Surrogate-model predictions (not first-principles results):

Q: What does ML-r2SCAN+U+rVV10 give for Zn3NaF7 [P6mm]?
A: The shear elastic modulus is 28 GPa.

Q: What does ML-r2SCAN meta-GGA give for Rh with Te in solid solution (600 K)?
A: The Gibbs free energy of grain boundary segregation is -0.9 eV.